Machine-learning estimates, not calculations

formula, space group, case, theory, result
monoclinic HfO2, -, copper-tin pair (Cu_{Hf}–Sn_{Hf}), ML-HSE, "Eb (neutral defects, positive = bound) 0.22 eV"
4H-SiC, -, lutetium-vacancy pair (Lu_{C}–V_{C}), surrogate HSE, "Eb (Lu_{C} (q = +1) + V_{C} (q = +2) -> (Lu_{C}–V_{C}) (q = +3), positive = bound) 1.72 eV"
β-Ga2O3, C2/m, copper-hydrogen pair (Cu_{i}–H_{i}), ML-HSE, "Eb (Cu_{i} (q = -1) + H_{i} (q = +1) -> (Cu_{i}–H_{i}) (q = 0), positive = bound) 0.97 eV"
wurtzite GaN, -, cadmium-oxygen pair (Cd_{Ga}–O_{i}), ML-HSE, "Eb (neutral defects, positive = bound) 0.73 eV"